A fitted model's guesses for materials that may not exist (not calculations)

Calculations on Pt3Fr2Te4 [#69] (temperature: 300) with ML-DFT (r2SCAN) yield a directionally averaged lattice thermal conductivity κ_l at 300 K for a monoisotopic composition (Peierls–Boltzmann equation, r2SCAN) of 0.85 W m-1 K-1.

Calculations on Hf0.64H0.36 glass (ρ = 2.048 g/cm³) with ML-r²SCAN+rVV10 (remark: a learned potential made the glass) yield a formation energy E_f of -0.30 eV per atom.

With ML-DFT (r2SCAN), we obtain for LaY2Au4In2 [Cmmm] a formation energy of -0.81 eV per atom.

With ML-DFT (r2SCAN), we obtain for the dilute limit of Ba doping in Al [#225] a solution energy referenced to the solute's elemental chemical potential of 3.25 eV.

Calculations on BaNb2O11As2 [#167] with ML-DFT (r2SCAN) yield a static k value of 26.8.

Calculations on a dilute Ag solute in Fe [Im-3m] with ML-DFT (r2SCAN) yield a solution energy referenced to the solute's elemental chemical potential of 1.99 eV.

With ML-r²SCAN+rVV10, we obtain for a film of rhombohedral LaAlO3(01-12) on monoclinic Ba2Bi2O5(10-1) (remark: this method failed a lab check) an ideal work of separation (W_sep) of 1.40 J/m^2.

Calculations on bilayer VNi2Te2 with ML-r²SCAN+rVV10 (remark: this method failed a lab check) yield a work of adhesion (W_ad) of 0.381 J/m^2.